Estimated by a model fitted to DFT

| compound | functional | remark | result |
|---|---|---|---|
| LaNi2(110) grown on Ti2AlN(0001) | ML-estimated r2SCAN+rVV10 | - | work of separation per unit area 3.8 J m⁻² |
| Mo2C(111) grown on hexagonal Co(0001) | ML-estimated r2SCAN+rVV10 | - | work of separation per unit area 3.79 J m⁻² |
| MnAl(001) grown on Hf2Si(001) | ML-estimated r2SCAN+rVV10 | - | work of separation per unit area 4.11 J m⁻² |
| Fd-3m LaRu2(110) on P63/mcm Zr5Si3(10-10) | ML-estimated r2SCAN+rVV10 | - | work of separation per unit area 4.74 J m⁻² |
| hexagonal NbN(10-12) grown on Nb2B3(010) | ML-estimated r2SCAN+rVV10 | - | work of separation per unit area 3.84 J m⁻² |
| TbHg(100) grown on HfSi(210) | ML-estimated r2SCAN+rVV10 | - | work of separation per unit area 2.67 J m⁻² |
| TiCoSb(100) grown on Ba2SnO4(001) | ML-estimated r2SCAN+rVV10 | - | work of separation per unit area 1.29 J m⁻² |
| LaSn3(100) grown on CdTe(100) | ML-estimated r2SCAN+rVV10 | this method failed a lab check: work of separation | work of separation per unit area 1.08 J m⁻² |
| I41md NbP(103) on P6222 NbGe2(10-10) | ML-estimated r2SCAN+rVV10 | - | work of separation per unit area 2.55 J m⁻² |
| Immm Li2PdO2(001) on R-3m KPrTe2(10-14) | ML-estimated r2SCAN+rVV10 | - | work of separation per unit area 0.54 J m⁻² |
| AlB2(10-11) grown on Sn(100) | ML-estimated r2SCAN+rVV10 | - | work of separation per unit area 1.24 J m⁻² |
| Ru(0001) grown on HfIr3(111) | ML-estimated r2SCAN+rVV10 | - | work of separation per unit area 6.13 J m⁻² |
| MgF2(100) grown on Ca3BN3(110) | ML-estimated r2SCAN+rVV10 | - | work of separation per unit area 0.56 J m⁻² |
| TaB(001) grown on CaSe(100) | ML-estimated r2SCAN+rVV10 | this method failed a lab check: work of separation | work of separation per unit area 1.63 J m⁻² |
| AgInTe2(110) grown on KLaS2(10-14) | ML-estimated r2SCAN+rVV10 | - | work of separation per unit area 0.43 J m⁻² |
| Rh(100) grown on Li(111) | ML-estimated r2SCAN+rVV10 | - | work of separation per unit area 3.4 J m⁻² |
| TiSi2(010) [Fddd] grown on K2MgH4(001) | ML-estimated r2SCAN+rVV10 | this method failed a lab check: work of separation | work of separation per unit area 0.68 J m⁻² |
| Al(111) on W-ended W2B(001) (CuAl2 structure) | ML-estimated r2SCAN+rVV10 | this method has passed no lab check, and failed one on pairs that react | interface separation energy 4.41 J m⁻² |
| R-3m KLaO2(10-14) on R-3m BaGeF6(10-10) | ML-estimated r2SCAN+rVV10 | - | work of separation per unit area 0.48 J m⁻² |
| Pt2Si3(10-10) grown on Bi2O2S(110) | ML-estimated r2SCAN+rVV10 | this method failed a lab check: work of separation | work of separation per unit area 1.28 J m⁻² |
| VP(10-10) grown on MgF2(100) | ML-estimated r2SCAN+rVV10 | this method failed a lab check: work of separation | work of separation per unit area 0.24 J m⁻² |
| Pt(100) grown on GaF3(01-12) | ML-estimated r2SCAN+rVV10 | this method failed a lab check: work of separation | work of separation per unit area 0.53 J m⁻² |
| Pnnm CuSe2(101) on Pa-3 RuTe2(100) | ML-estimated r2SCAN+rVV10 | this method failed a lab check: work of separation | work of separation per unit area 1.14 J m⁻² |
| Fm-3m ThGe(100) on Pnma TiSi(210) | ML-estimated r2SCAN+rVV10 | - | work of separation per unit area 2.04 J m⁻² |
| Re(0001) coating on Ti-terminated Ti3AlC2(0001) | ML-estimated r2SCAN+rVV10 | this method has passed no lab check, and failed one on pairs that react | interface separation energy 5.17 J m⁻² |
| Nb3B4(001) grown on Ti5Se4(100) | ML-estimated r2SCAN+rVV10 | - | work of separation per unit area 1.87 J m⁻² |
| Ru(0001) grown on LuRh2(111) | ML-estimated r2SCAN+rVV10 | - | work of separation per unit area 4.87 J m⁻² |
| SrCaSi(001) grown on ScAlN2(010) [wurtzite (10-10)] | ML-estimated r2SCAN+rVV10 | - | work of separation per unit area 1.27 J m⁻² |
| Y3GaO6(110) grown on Au2O3(010) | ML-estimated r2SCAN+rVV10 | - | work of separation per unit area 1.96 J m⁻² |
| Sn(101) grown on SrGa4(101) | ML-estimated r2SCAN+rVV10 | - | work of separation per unit area 1.19 J m⁻² |
| Nb3Te(100) grown on HoS(100) | ML-estimated r2SCAN+rVV10 | - | work of separation per unit area 2.02 J m⁻² |
| SrRuO3(010) grown on Zr3Te(100) | ML-estimated r2SCAN+rVV10 | - | work of separation per unit area 4.87 J m⁻² |